formula  space group  system  functional  remark  result
TaNbZn2  P4/mmm  (001) surface  ML-RPBE  -  adsorption energy of COOH calculated with the RPBE functional -1.2 eV
Ca13ScCo2Te2Pt4  Cmc21  -  ML-r2SCAN+rVV10  -  plasma frequency 1.5 eV
YxBi1−xScO3 (x = 0.5)/PbZrxGe1−xO3 (x = 0.5) heterostructure on a (001) AgNbO3 substrate  -  -  an ML model of a dielectric-dependent hybrid+SOC  this method failed a lab check  valence-band edge of Y0.5Bi0.5ScO3 above that of PbZr0.5Ge0.5O3 0.2 eV
a-(ZnO)0.857(In2O3)0.109(Al2O3)0.034  -  -  ML-r2SCAN+rVV10  a learned potential made the glass  formation energy E_f -1.7 eV/atom